Estimates for ideal, clean interfaces

estimated r²SCAN+rVV10 gives a film of PtSe<sub>2</sub>(0001) on cubic GaN(111)A (remark: this method failed a lab check: work of separation) a separation work of 1.34 J/m².
estimated r²SCAN+rVV10 gives a film of CsICl<sub>2</sub>(01-12) on SnSe(100) (Pnma) a separation work of 0.2 J/m².
estimated r²SCAN+rVV10 predicts that the interface between Sb(0001) and N-terminated Ti<sub>3</sub>AlN(001) (remark: this method has passed no lab check, and failed one on pairs that react) has an ideal work of separation (W<sub>sep</sub>) of 1.87 J/m².
estimated r²SCAN+rVV10 predicts that a film of CsCl(110) on LaTaO<sub>4</sub>(100) has a separation work of 0.9 J/m².
estimated r²SCAN+rVV10 predicts that a film of Li(111) on NaBr(110) (remark: this method failed a lab check: work of separation) has a separation work of 0.46 J/m².
estimated r²SCAN+rVV10 predicts that a film of PdCoO<sub>2</sub>(0001) on LaVO<sub>4</sub>(001) (remark: this method failed a lab check: work of separation) has a separation work of 1.62 J/m².
estimated r²SCAN+rVV10 predicts that a film of hexagonal NbN(10-10) on SmRh(111) has a separation work of 2.6 J/m².
estimated r²SCAN+rVV10 gives a film of Ti<sub>3</sub>B<sub>4</sub>(001) on SrSi<sub>6</sub>N<sub>8</sub>(110) (remark: this method failed a lab check: work of separation) a separation work of 3.36 J/m².
estimated r²SCAN+rVV10 gives I4/mmm In(001) on Pm-3m TlCl(100) (remark: this method failed a lab check: work of separation) a separation work of 0.32 J/m².
estimated r²SCAN+rVV10 gives orthorhombic Ag2BaSnSe4(001) on top of tetragonal Ba2OTe(001) a separation work of 0.4 J/m².
estimated r²SCAN+rVV10 gives I4/mmm WSi2(101) on Fm-3m PbF2(111) (remark: this method failed a lab check: work of separation) a separation work of 0.71 J/m².
estimated r²SCAN+rVV10 predicts that a film of Ba<sub>2</sub>PbO<sub>4</sub>(112) on GaS(0001) has a separation work of 0.29 J/m².
estimated r²SCAN+rVV10 gives Fm-3m HfO2(110) on Cmc21 Sr2Nb2O7(010) a separation work of 1.17 J/m².
estimated r²SCAN+rVV10 predicts that a film of MnPd(001) on Hf<sub>2</sub>Si(001) has a separation work of 3.67 J/m².
estimated r²SCAN+rVV10 gives a film of Pd<sub>4</sub>Se(100) on CoB(110) a separation work of 4.04 J/m².
estimated r²SCAN+rVV10 predicts that a film of AlInAs<sub>2</sub>(100) [zincblende (110)] on IrF<sub>3</sub>(10-14) has a separation work of 2.71 J/m².
estimated r²SCAN+rVV10 predicts that Fm-3m Fe3Al(110) on I-42d SiO2(100) (remark: this method failed a lab check: work of separation) has a separation work of 2.43 J/m².
estimated r²SCAN+rVV10 gives a film of La<sub>2</sub>SiO<sub>5</sub>(010) on Li<sub>2</sub>ZrF<sub>6</sub>(10-11) a separation work of 0.9 J/m².
estimated r²SCAN+rVV10 predicts that a film of CoSi<sub>2</sub>(110) on Pd<sub>16</sub>S<sub>7</sub>(110) has a separation work of 3.08 J/m².
estimated r²SCAN+rVV10 gives the interface between Ca(001) and KTaO<sub>3</sub>(110) (remark: this method failed a lab check: a work of adhesion's change between two substrates) an ideal work of separation (W<sub>sep</sub>) of 1.44 J/m².
estimated r²SCAN+rVV10 predicts that a film of KErS<sub>2</sub>(10-14) on cubic CsPbBr<sub>3</sub>(100) has a separation work of 0.63 J/m².
estimated r²SCAN+rVV10 predicts that the interface between Rh(111) and SnO(001) (remark: this method failed a lab check: a work of adhesion's change between two substrates) has an ideal work of separation (W<sub>sep</sub>) of 2.07 J/m².
estimated r²SCAN+rVV10 gives a film of Cu(100) on IrSb<sub>3</sub>(110) (remark: this method failed a lab check: work of separation) a separation work of 2.05 J/m².
estimated r²SCAN+rVV10 gives P42/mnm IrO2(110) on Pa-3 MgSe2(110) (remark: this method failed a lab check: work of separation) a separation work of 2.53 J/m².